crystal & space group & functional & energy of formation [eV/atom] \\
\hline
Ag$_{3}$In$_{3}$La$_{6}$Fr$_{4}$Te$_{17}$ & #2 & ML-r2SCAN & -1.25 \\
Zr$_{28}$CsS$_{30}$ & #25 & ML-r2SCAN & -1.80 \\